{"compound": "SnRuNiAg", "space_group": "F-43m", "method": "ML-r2SCAN", "remark": "probably metallic, and in good metals electrons carry most of the heat", "minimum lattice thermal conductivity [W/(m K)]": 0.86}
{"compound": "ZnCsBP2O8", "space_group": "P-3", "method": "ML-r2SCAN", "minimum lattice thermal conductivity [W/(m K)]": 1.08}
{"compound": "TiIrCo2Mg4", "space_group": "R-3m", "method": "ML-r2SCAN", "remark": "probably metallic, and in good metals electrons carry most of the heat", "minimum lattice thermal conductivity [W/(m K)]": 0.98}
{"compound": "BaSr2Zr2TiO9", "space_group": "P63/mmc", "method": "ML-r2SCAN", "minimum lattice thermal conductivity [W/(m K)]": 1.45}
{"compound": "SnMnCu2TeSe3", "space_group": "Cm", "method": "ML-r2SCAN+rVV10", "minimum lattice thermal conductivity [W/(m K)]": 0.509}
{"compound": "Zn4Al12LaSr3", "space_group": "P-3m1", "method": "ML-r2SCAN", "remark": "probably metallic, and in good metals electrons carry most of the heat", "minimum lattice thermal conductivity [W/(m K)]": 0.87}
{"compound": "AlY2", "space_group": "Pnma", "method": "ML-r2SCAN", "remark": "probably metallic, and in good metals electrons carry most of the heat", "minimum lattice thermal conductivity [W/(m K)]": 0.626}
{"compound": "Au2Rh2W", "space_group": "P-3m1", "method": "ML-r2SCAN", "remark": "probably metallic, and in good metals electrons carry most of the heat", "minimum lattice thermal conductivity [W/(m K)]": 0.652}